Machine-learning estimates, not calculations

Crystal & Method & Remark & Work of separation [J/m²] \\
\hline
Ta$_5$B$_6$ (010)/yttrium orthovanadate (110) stack & ML-predicted r2SCAN+rVV10 & this method failed a lab check: work of separation & 1.4 \\
cobalt distannide (110)/Ba$_2$PCl (01$\bar{1}$2) stack & ML-predicted r2SCAN+rVV10 & this method failed a lab check: work of separation & 1 \\
pentavanadium trisilicide (101)/LuMg (111) stack & ML-predicted r2SCAN+rVV10 & - & 3.3 \\
β-W (111)/CaCd$_2$P$_2$ (0001) stack & ML-predicted r2SCAN+rVV10 & this method failed a lab check: work of separation & 3 \\
Cmmm Nb5B6(010) on I41md NbAs(101) & ML-predicted r2SCAN+rVV10 & - & 3.7 \\
Ba$_3$P$_4$ (100)/iron monosilicide (100) stack & ML-predicted r2SCAN+rVV10 & - & 2 \\
P63/mmc Zr2InN(0001) on P-62m Pd2Si(10-10) & ML-predicted r2SCAN+rVV10 & - & 4.3 \\
R3c BiFeO3(11-20) on Pnnm RuSb2(110) & ML-predicted r2SCAN+rVV10 & - & 0.9 \\